Surrogate-model predictions (not simulated directly):

With ML-r2SCAN+rVV10, we obtain for a HfSiS contact to ML ZrS2 an unrelaxed W_sep of 0.3 J/m2.